Rough figures, taken from calculations and perturbed at random

Crystal  Space group  System  Theory  Remark  E_bind for C_{O}[4+] + Mg_{Hf}[2-] ⇌ (C_{O}-Mg_{Hf})[2+] (energy cost of separating the pair) [eV]
HfO2  Pca21  C on O's site next to Mg on Hf's site  approximate HSE06 hybrid DFT  the host may rearrange around C_O(+4)  3.52